Surrogate-model predictions

* Re (0001) on Y-ended YB2 (11−21) (aluminium diboride type): estimated r²SCAN+rVV10 (remark: this method has passed no lab check, and failed one on pairs that react) reversible work per unit area to separate the interface into two free surfaces 2.57 J/m2
* rock-salt ThP (100)/tetragonal Cu2ZnGeS4 (001) stack: estimated r²SCAN+rVV10 (remark: this method failed a lab check: work of separation) work per unit area to separate the interface into two free surfaces 1.15 J/m2
* cubic PtSn2 (111)/InSe (0001) (P6_3/mmc) stack: estimated r²SCAN+rVV10 (remark: this method failed a lab check: work of separation) work per unit area to separate the interface into two free surfaces 0.31 J/m2
* tetragonal Sn (100)/hexagonal WC (10-11) stack: estimated r²SCAN+rVV10 work per unit area to separate the interface into two free surfaces 2.69 J/m2
* orthorhombic GeS (100)/zinc-blende ZnTe (100) stack: estimated r²SCAN+rVV10 work per unit area to separate the interface into two free surfaces 0.39 J/m2
* cubic LaMg2 (110)/rhombohedral Ca2PI (10-14) stack: estimated r²SCAN+rVV10 (remark: this method failed a lab check: work of separation) work per unit area to separate the interface into two free surfaces 0.79 J/m2
* hexagonal La (0001)/marcasite-type NiSb2 (101) stack: estimated r²SCAN+rVV10 work per unit area to separate the interface into two free surfaces 2.53 J/m2
* D022 NbGa3 (001)/C15 HfMo2 (100) stack: estimated r²SCAN+rVV10 work per unit area to separate the interface into two free surfaces 4.34 J/m2
* Re (0001) on ScN (001) (rock salt type): estimated r²SCAN+rVV10 (remark: this method failed its lab check) reversible work per unit area to separate the interface into two free surfaces 2.06 J/m2
* Fdd2 Y3Ge5(001) on P4/nmm LaOF(001): estimated r²SCAN+rVV10 (remark: this method failed a lab check: work of separation) work per unit area to separate the interface into two free surfaces 1.29 J/m2
* InSe (0001) (P6_3/mmc)/orthorhombic Ag2BaSnS4 (100) stack: estimated r²SCAN+rVV10 work per unit area to separate the interface into two free surfaces 0.25 J/m2
* B2 TiTc (111)/hexagonal Nb4AlC3 (0001) stack: estimated r²SCAN+rVV10 work per unit area to separate the interface into two free surfaces 4.64 J/m2
* antifluorite K2Te (111)/cubic BaF2 (111) stack: estimated r²SCAN+rVV10 work per unit area to separate the interface into two free surfaces 0.21 J/m2
* orthorhombic Na2S5 (110)/orthorhombic LaInO3 (100) stack: estimated r²SCAN+rVV10 work per unit area to separate the interface into two free surfaces 0.73 J/m2
* Pm-3m PdCu3(111) on P-3m1 Sb2Te(0001): estimated r²SCAN+rVV10 work per unit area to separate the interface into two free surfaces 1.46 J/m2
* monoclinic TaAs2 (20-1)/rhombohedral BaTiF6 (11-20) stack: estimated r²SCAN+rVV10 (remark: this method failed a lab check: work of separation) work per unit area to separate the interface into two free surfaces 0.33 J/m2
* monoclinic Ni3Sn4 (100)/cubic PtSn2 (111) stack: estimated r²SCAN+rVV10 work per unit area to separate the interface into two free surfaces 1.95 J/m2
* P63/m Nb3Te4(10-10) on Pm-3m K3OI(100): estimated r²SCAN+rVV10 (remark: this method failed a lab check: work of separation) work per unit area to separate the interface into two free surfaces 1.25 J/m2
* tetragonal Mo2B (001)/NaTl-type LiGa (100) stack: estimated r²SCAN+rVV10 work per unit area to separate the interface into two free surfaces 2.75 J/m2
* bcc Mo (100)/rhombohedral NaScO2 (0001) stack: estimated r²SCAN+rVV10 (remark: this method failed a lab check: work of separation) work per unit area to separate the interface into two free surfaces 0.49 J/m2
* rutile IrO2 (100)/fcc Cu (100) stack: estimated r²SCAN+rVV10 work per unit area to separate the interface into two free surfaces 2.58 J/m2
* P63/mmc Ti2GaC(0001) on I4mm BaSrTi2O6(100) [perovskite (110)]: estimated r²SCAN+rVV10 (remark: this method failed a lab check: work of separation) work per unit area to separate the interface into two free surfaces 2.79 J/m2
* Sc(0001) on CaMoO4(112) (scheelite structure): estimated r²SCAN+rVV10 (remark: this method failed a lab check: a work of adhesion's change between two substrates) reversible work per unit area to separate the interface into two free surfaces 2.9 J/m2
* monoclinic TaSe3 (10-1)/bcc Nb (110) stack: estimated r²SCAN+rVV10 work per unit area to separate the interface into two free surfaces 2.48 J/m2